ML-hybrid DFT (HSE06) gives the (110) surface of Mn2Co2O7 (space group Fd-3m) (from the bulk band edges) an E_vac − E_VBM of 7.59 eV.
ML-r2SCAN+rVV10 predicts that a (110) slab of Br4 Na2 Pd1 (space group P4/mmm) (from the bulk band edges) has an E_vac − E_VBM of 5.31 eV.